Surrogate-model predictions

ML-predicted r²SCAN+rVV10 gives P4_132 Mo3Al2C(110) deposited on Pnma Ni2Ge(100) a work of separation of 3.62 J/m^2.
ML-predicted r²SCAN+rVV10 gives I4/mcm Nb5Ge3(211) deposited on I4/mmm Tb2O2Te(101) (remark: this method failed a lab check: work of separation) a work of separation of 1.65 J/m^2.
ML-predicted r²SCAN+rVV10 predicts that Fddd Ag2SeO4(001) deposited on 4H SiC(0001)A has a work of separation of 3.77 J/m^2.
ML-predicted r²SCAN+rVV10 predicts that Pm-3m TbHg(111) deposited on P6_322 BaAl2O4(0001) (remark: this method failed a lab check: work of separation) has a work of separation of 2.58 J/m^2.
ML-predicted r²SCAN+rVV10 gives Pnma Ni2Si(001) deposited on Cmc2_1 Mg2PN3(100) (remark: this method failed a lab check: work of separation) a work of separation of 1.89 J/m^2.
ML-predicted r²SCAN+rVV10 gives Pm-3m K3AuO(110) deposited on P4_2/nmc ZrO2(100) a work of separation of 1.31 J/m^2.
ML-predicted r²SCAN+rVV10 predicts that P6/mmm NbB2(10-11) deposited on Pm-3m Ti3InN(100) has a work of separation of 3.69 J/m^2.
ML-predicted r²SCAN+rVV10 predicts that Fm-3m Pt(110) deposited on Fddd RuGa2(010) (remark: this method failed a lab check: work of separation) has a work of separation of 3.91 J/m^2.
ML-predicted r²SCAN+rVV10 predicts that R-3m Sb(0001) deposited on Fm-3m Rh(100) has a work of separation of 2.73 J/m^2.
ML-predicted r²SCAN+rVV10 predicts that P6_3/m Si3N4(0001) deposited on C2/c ZrMo2O8(20-1) has a work of separation of 2.84 J/m^2.
ML-predicted r²SCAN+rVV10 predicts that I-4 Zr3Te(110) deposited on Fd-3m SrPd2(110) has a work of separation of 3.6 J/m^2.
ML-predicted r²SCAN+rVV10 gives Pm-3m ScRh3(100) deposited on P6_3/mmc V2AlC(10-10) a work of separation of 3.75 J/m^2.
ML-predicted r²SCAN+rVV10 predicts that R-3m PtTe(0001) on Pnnm Ti2Se(010) has a work of separation of 1.64 J/m^2.
ML-predicted r²SCAN+rVV10 predicts that Im-3m V(100) on Fm-3m Al(100) has a work of separation of 3.78 J/m^2.
ML-predicted r²SCAN+rVV10 gives I4/mmm Pa(110) deposited on P4_2/mnm SnO2(101) (remark: this method failed a lab check: work of separation) a work of separation of 6.49 J/m^2.
ML-predicted r²SCAN+rVV10 gives Fm-3m Co2MnSn(100) on Pnma Sb2Se3(101) (remark: this method failed a lab check: work of separation) a work of separation of 2.24 J/m^2.